A fitted model's guesses (not first-principles results):

ML-r2SCANh run on Al2Sn4O9 (C2) (remark: without LO-TO splitting) finished: ω_max(Γ) = 800 cm^-1
ML-r2SCAN meta-GGA run on RhIn2Sn (P42/mnm, #136) (remark: without LO-TO splitting) finished: ω_max(Γ) = 212 cm^-1